Learned estimates of DFT results for known or invented materials (not calculations)

orthorhombic Cu2Ge2Ho in Pmmm was studied in ML-r2SCAN, where its shear modulus of elasticity equals 63 GPa.
Within ML-r2SCAN, monoclinic MgY2Zn4 in C2/m is found to have a shear modulus of elasticity of 38 GPa.